Estimated by a model fitted to DFT

[ML-r2SCAN+rVV10] PbTe(110) on an Ag3PS4(100) substrate: ideal work of separation = 0.6 J m-2
[ML-r2SCAN+rVV10] NiSb(10-10) on a FeCo(110) substrate: ideal work of separation = 2.3 J m-2
[ML-r2SCAN+rVV10] ZrSiSe(001) on a MgTe(10-10) substrate (remark: this method failed a lab check: work of separation): ideal work of separation = 0.3 J m-2
[ML-r2SCAN+rVV10] Pd(001)/Nb2O5(111) interface (remark: this method failed a lab check: a work of adhesion's change between two substrates): ideal work of separation = 1.1 J m-2
[ML-r2SCAN+rVV10] ScPd3(111) on a cubic ZrO2(111) substrate (remark: this method failed a lab check: work of separation): ideal work of separation = 1.4 J m-2
[ML-r2SCAN+rVV10] PtTe2(0001) on a CdAs2O6(10-10) substrate (remark: this method failed a lab check: work of separation): ideal work of separation = 0.6 J m-2
[ML-r2SCAN+rVV10] TiSb2(101) on a NbIr3(100) substrate: ideal work of separation = 4 J m-2
[ML-r2SCAN+rVV10] PtAl(100) on a BeS(100) substrate (remark: this method failed a lab check: work of separation): ideal work of separation = 1.8 J m-2